{"formula": "bilayer of ThPI", "xc": "ML-r2SCAN+rVV10", "remark": "this method failed a lab check", "work of adhesion [J/m2]": 0.23}
{"formula": "bilayer of CrAgP₂S₆", "xc": "ML-r2SCAN+rVV10", "remark": "this method failed a lab check", "work of adhesion [J/m2]": 0.25}
{"formula": "bilayer of NbFeTe₂", "xc": "ML-r2SCAN+rVV10", "remark": "this method failed a lab check", "work of adhesion [J/m2]": 0.36}
{"formula": "bilayer of AsO(OH)₂", "xc": "ML-r2SCAN+rVV10", "remark": "this method failed a lab check", "work of adhesion [J/m2]": 0.35}
{"formula": "bilayer ZrTeSe", "xc": "ML-r2SCAN+rVV10", "remark": "this method failed a lab check", "work of adhesion [J/m2]": 0.29}
{"formula": "bilayer of LiOH", "xc": "ML-r2SCAN+rVV10", "remark": "this method failed a lab check", "work of adhesion [J/m2]": 0.31}
{"formula": "bilayer of BiNiS₅", "xc": "ML-r2SCAN+rVV10", "remark": "this method failed a lab check", "work of adhesion [J/m2]": 0.40}
{"formula": "bilayer of CuTe", "xc": "ML-r2SCAN+rVV10", "remark": "this method failed a lab check", "work of adhesion [J/m2]": 0.34}
{"formula": "bilayer Na2Pt(OH)6", "xc": "ML-r2SCAN+rVV10", "remark": "this method failed a lab check", "work of adhesion [J/m2]": 0.62}
{"formula": "bilayer of PbS₂", "xc": "ML-r2SCAN+rVV10", "remark": "this method failed a lab check", "work of adhesion [J/m2]": 0.32}
{"formula": "bilayer of TiVS₄", "xc": "ML-r2SCAN+rVV10", "remark": "this method failed a lab check", "work of adhesion [J/m2]": 0.34}
{"formula": "bilayer of MoSiTe", "xc": "ML-r2SCAN+rVV10", "remark": "this method failed a lab check", "work of adhesion [J/m2]": 0.38}
{"formula": "bilayer of LaOI", "xc": "ML-r2SCAN+rVV10", "remark": "this method failed a lab check", "work of adhesion [J/m2]": 0.26}
{"formula": "bilayer of ZrTeS", "xc": "ML-r2SCAN+rVV10", "remark": "this method failed a lab check", "work of adhesion [J/m2]": 0.28}
{"formula": "bilayer of InSe", "xc": "ML-r2SCAN+rVV10", "remark": "this method failed a lab check", "work of adhesion [J/m2]": 0.24}
{"formula": "bilayer NbPdTe5", "xc": "ML-r2SCAN+rVV10", "remark": "this method failed a lab check", "work of adhesion [J/m2]": 0.36}
{"formula": "bilayer of LuTe₃", "xc": "ML-r2SCAN+rVV10", "remark": "this method failed a lab check", "work of adhesion [J/m2]": 0.39}
{"formula": "bilayer Hf5P2Se4", "xc": "ML-r2SCAN+rVV10", "remark": "this method failed a lab check", "work of adhesion [J/m2]": 0.39}
{"formula": "bilayer of ZnSb₂S₄", "xc": "ML-r2SCAN+rVV10", "remark": "this method failed a lab check", "work of adhesion [J/m2]": 0.38}
{"formula": "bilayer GaSiTe", "xc": "ML-r2SCAN+rVV10", "remark": "this method failed a lab check", "work of adhesion [J/m2]": 0.26}
{"formula": "bilayer PdS₂ (space group 160)", "xc": "ML-r2SCAN+rVV10", "remark": "this method failed a lab check", "work of adhesion [J/m2]": 0.40}
{"formula": "bilayer of Nb₃RuS₈", "xc": "ML-r2SCAN+rVV10", "remark": "this method failed a lab check", "work of adhesion [J/m2]": 0.36}
{"formula": "bilayer FeBr₃ (space group 12)", "xc": "ML-r2SCAN+rVV10", "remark": "this method failed a lab check", "work of adhesion [J/m2]": 0.20}
{"formula": "bilayer of Hf₂PSe₂", "xc": "ML-r2SCAN+rVV10", "remark": "this method failed a lab check", "work of adhesion [J/m2]": 0.34}